Throughout this document, values are a machine-learned model's estimates of what the named functional would produce, not calculations or measurements. Some random noise has been added.

[estimated r²SCAN] The relaxed work of separation (cost per unit area of detaching the film, with the impurity on the more favourable face) for an interface holding hydrogen impurities at 5.0e14 cm⁻² between NiAl(110) and TiC(110) (remark: not checked against measurements) is 2.29 J/m2.
Property: work of adhesion (energy per area to part the interface into relaxed surfaces, leaving the impurity where the energy is lower); system: the Al(001)/ReB2(10-10) stack with 0.38 ML of magnesium between the layers (remark: not checked against measurements); estimated r²SCAN value: 2.08 J/m2.
The short answer is that the estimated r²SCAN relaxed work of adhesion for the Pt(111)/Ti-terminated Ti2AlC(0001) interface with an amount of carbon equivalent to 0.44 ML (remark: not checked against measurements) is 3.64 J/m2.
The predicted relaxed work of adhesion for La(001)/YF3(010) with 1.50 ML of fluorine between film and substrate (remark: not checked against measurements), using estimated r²SCAN, is 1.0 J/m2.
In the case of Ag(111) on rock salt-structured TaN(001) with 1.4e15 atoms/cm² of hydrogen where the two meet (remark: not checked against measurements), the relaxed adhesion energy (work per area to split the interface, minimized over which surface keeps the impurity) from estimated r²SCAN is 0.8 J/m2.
Estimated work of separation after relaxation for the interface between CoAl(110) and MoB2(01-12) containing 3.1e14 atoms/cm² of carbon (remark: not checked against measurements) (estimated r²SCAN): 3.0 J/m2.
Applied to Pb(111) on B-terminated TaB2(0001) with an amount of oxygen equivalent to 1.29 ML where the two meet (remark: this method has passed no lab check, and failed one on pairs that react), estimated r2SCAN+rVV10 gives the relaxed separation energy per unit area as about 1.3 J/m2.
The short answer is that the estimated r²SCAN relaxed separation work for Nb(110) in contact with NbO(110) across an interface containing chlorine impurities at 1.3e15 cm⁻² (remark: not checked against measurements) is 1.4 J/m2.
Evaluating the separation energy per unit area (after relaxation, impurity kept on the side that minimizes the energy) for the Au(001)/baddeleyite-structured HfO2(111) interface with 9.2 aluminum atoms per square nanometre (remark: not checked against measurements) with estimated r²SCAN gives about 1.0 J/m2.
The relaxed work of separation (impurity left on the energetically preferred surface) that estimated r²SCAN assigns to Co(0001) on baddeleyite-structured ZrO2(001) with 1.1e15 atoms/cm² of fluorine trapped beneath the film (remark: not checked against measurements) is 1.4 J/m2.
Applied to Ni(001) on baddeleyite-structured HfO2(001) with boron at 0.56 monolayer coverage trapped beneath the film (remark: this method failed a lab check: a work of adhesion's change between two substrates), estimated r2SCAN+rVV10 gives the relaxed interfacial work of separation as about 1.9 J/m2.
At the estimated r2SCAN+rVV10 level, the relaxed work of separation for HfGeO4(001) covered first with fluorine at 1.30 monolayer coverage and then with Sn(100) (remark: this method failed a lab check: a work of adhesion's change between two substrates) is 0.6 J/m2.
For reference, the estimated r²SCAN interfacial work of separation for the Cu(111)/YTaO4(010) stack with 10.2 atoms/nm² of boron between the layers (remark: not checked against measurements) is about 0.8 J/m2.
For reference, the estimated r2SCAN+rVV10 work of separation for NiAl(110) bonded to WSi2(001) with 8.5 atoms of aluminum per square nanometre in between (remark: this method has passed no lab check, and failed one on pairs that react) is 3.2 J/m2.
We consider Sb(0001) deposited over sulfur at an areal density of 11.1 nm^-2 on NiSi(011) (remark: this method has passed no lab check, and failed one on pairs that react), for which the estimated r2SCAN+rVV10 film-substrate work of separation (including relaxation, with the impurity remaining on the surface where it is more stable) is 0.4 J/m2.
The estimated r²SCAN data give the relaxed work of adhesion for Li(110)/HfC(110) with magnesium at 12.6 atoms per nm² between film and substrate (remark: not checked against measurements) as 1.4 J/m2.
Turning to Sc2O3(110) coated with Mo(110), with carbon impurities at 8.8e14 cm⁻² at the boundary (remark: not checked against measurements), the estimated r²SCAN relaxed work of separation amounts to about 0.5 J/m2.
